ML-r²SCAN+D4 predicts that orthorhombic Y2Te5 in Cmcm, orthorhombic has a shear modulus of 23.8 GPa.
ML-r2SCAN predicts that RbCa7W7ReO32 in P2 has a shear modulus of 32.5 GPa.
ML-r²SCAN+rVV10 predicts that rhombohedral Rh2Ga2MnSe4S3 in R3m, rhombohedral has a shear modulus of 30.2 GPa.
ML-r2SCAN gives Hf4Co4Si3Ni12Sn in P42/mmc a shear modulus of 89 GPa.
ML-r²SCAN+rVV10 gives CuTa3VS8 in R3m a shear modulus of 43.5 GPa.
ML-r2SCAN gives rhombohedral W2BeCN2 in R3m, rhombohedral a shear modulus of 212 GPa.
ML-r²SCAN+U gives trigonal strontium bromate in P3, trigonal a shear modulus of 15.3 GPa.
ML-r2SCAN predicts that GeAu4Al in C2/m has a shear modulus of 20.3 GPa.
ML-PBEsol gives monoclinic Al2Y9SrS8 in P2/m, monoclinic a shear modulus of 48.2 GPa.
ML-r2SCAN gives orthorhombic OsHfGe2 in Cmcm, orthorhombic a shear modulus of 57 GPa.
ML-r2SCAN predicts that MgGaIO6 in P321 has a shear modulus of 80 GPa.
ML-r2SCAN gives Sr3Ir4Pb13 in Pm-3n a shear modulus of 26.0 GPa.
ML-r2SCAN gives monoclinic Ca9Sr3Te4Se24 in P21, monoclinic a shear modulus of 19.7 GPa.
ML-r2SCAN gives NbRe in P42/mmc a shear modulus of 110 GPa.
ML-r2SCAN gives hexagonal Ni4TiGd in P-6m2, hexagonal a shear modulus of 67 GPa.
ML-r²SCAN+rVV10 predicts that monoclinic Bi3AsS3O3 in P21/m, monoclinic has a shear modulus of 21.3 GPa.
ML-r2SCAN gives cubic Ru4SrSb12 in Im-3, cubic a shear modulus of 53 GPa.
ML-r2SCAN predicts that tetragonal Mg4Y8Sb3P7 in P-421m, tetragonal has a shear modulus of 50 GPa.
ML-r²SCAN+rVV10 predicts that monoclinic Si5B2C3O20 in Cm, monoclinic has a shear modulus of 22.8 GPa.
ML-PBEsol gives monoclinic Ir2Si2O7 in C2/m, monoclinic a shear modulus of 75 GPa.
ML-r2SCAN predicts that RbH in P63/mmc has a shear modulus of 7.6 GPa.
ML-r2SCAN predicts that trigonal Sn7AlTa2Zr14 in P-3, trigonal has a shear modulus of 58 GPa.
ML-r²SCAN+rVV10 predicts that trigonal Cu3CoTiTe4Se in P3m1, trigonal has a shear modulus of 21.2 GPa.
ML-r2SCAN predicts that trigonal TiSi4Ir6Ru8 in P-3m1, trigonal has a shear modulus of 152 GPa.